Estimates for ideal, clean interfaces

| Formula | Theory | Remark | Interfacial work of separation [J m-2] |
|---|---|---|---|
| L12 ScRh₃(100) on top of hexagonal ZrNi₃(101̄1) | ML-predicted r2SCAN+rVV10 | - | 4.8 |
| P-31c Ti3O(0001) on Pm-3m LaPd3(111) | ML-predicted r2SCAN+rVV10 | - | 3.78 |
| P6/mmm MgB2(10-11) on C2/m Ga2O3(100) | ML-predicted r2SCAN+rVV10 | this method failed a lab check: work of separation | 1.1 |
| Fd-3m LaRu2(100) on Fddd BaAu2P4(001) | ML-predicted r2SCAN+rVV10 | this method failed a lab check: work of separation | 2.93 |
| bcc Cs(110) on top of cubic LiBr(110) | ML-predicted r2SCAN+rVV10 | this method failed a lab check: work of separation | 0.31 |
| tetragonal YSi₂(001) on top of cubic SiGe(110) | ML-predicted r2SCAN+rVV10 | this method failed a lab check: work of separation | 1.76 |
| Im-3m Na(110) on Ima2 Ba2In2O5(100) | ML-predicted r2SCAN+rVV10 | this method failed a lab check: work of separation | 2.18 |
| C2/m Sr2Ru3O10(100) on I-42d CuInS2(103) | ML-predicted r2SCAN+rVV10 | this method failed a lab check: work of separation | 0.74 |
| tetragonal ZnF₂(101) on top of cubic Rb₂Se(111) | ML-predicted r2SCAN+rVV10 | - | 0.37 |
| film of Pb(001) on wolframite-structured MgWO₄(1̄11) | ML-predicted r2SCAN+rVV10 | this method failed a lab check: a work of adhesion's change between two substrates | 0.36 |
| Fm-3m Cu(110) on Cmcm NiB(010) | ML-predicted r2SCAN+rVV10 | - | 2.92 |
| orthorhombic NbB(010) on top of hexagonal WC(112̄0) | ML-predicted r2SCAN+rVV10 | - | 4.62 |
| cubic NaBr(100) on top of defect chalcopyrite ZnIn₂Se₄(100) | ML-predicted r2SCAN+rVV10 | - | 0.17 |
| fcc Ac(111) on top of hexagonal In₂Se₃(101̄0) | ML-predicted r2SCAN+rVV10 | this method failed a lab check: work of separation | 2.04 |
| hexagonal WN(101̄0) on top of hexagonal Hf₂S(0001) | ML-predicted r2SCAN+rVV10 | - | 4.33 |
| P-6m2 WN(10-10) on P42/nmc ZrO2(001) | ML-predicted r2SCAN+rVV10 | this method failed a lab check: work of separation | 0.73 |